According to ML-r²SCAN, a neutral O vacancy in NaInO2 (R-3m) (O-rich) has an E_form of 4.8 eV.
According to ML-HSE06 + SOC, In0.4375Al0.25Ga0.3125As0.625P0.375/InP grown on In0.25Ga0.75As(001) (remark: this method failed a lab check) has a valence band lineup (In0.4375Al0.25Ga0.3125As0.625P0.375 measured from InP) of 0.1 eV.
At the ML-r²SCAN level, La2LuCr5S11 (Cm, No. 8) shows a formation energy from the elements of -1.5 eV per atom.
According to ML-r²SCAN, Ir3Si4 (I4122, No. 98) has a compression modulus of 211 GPa.